Estimates, from a fitted model

Table. ML-estimated incompressibility [GPa].
Mn0.94Pt0.06AlCu2 113
MgSn2O5 159
Cs2GeS3 16.1
LuPt 132
Ce3Si2Nb6 (space group Im-3m) 103
Ru5Pb3 134
LiLuO2 110
Co0.58Sr0.42 36.4
BaTiAl9Ir21 255
Mn2CuBi2 48.5
KZn0.75Cu0.25F3 67
Pd2TiBe 164
CsO3 (cesium ozonide) (space group I4/mcm) 16.1
TlCdMn2O7 148
HfLa2O5 (space group P21/c) 132
Eu2Ni2MoO7 153
Mn0.96Ga0.04Al2O4 200
Mn2PtSe4 55
YbMg1.98Eu0.02Bi2 37.2
ZrYb2 32.0
Sr0.93Ca0.07TiO3 171
Ni0.6Pt0.4H 188
AsO2F 28.2
Ni0.0688Co0.7912Te (space group P63/mmc) 68
MnAg2F6 37.0
GdCoO3 (space group Pnma) 181
As0.3P0.7 29.3
BaCuPF 69
Tb2CdSn2 66
Li2FeO3 102
Si2Ni0.2Pt0.8 173
Er2Sn4CN6 80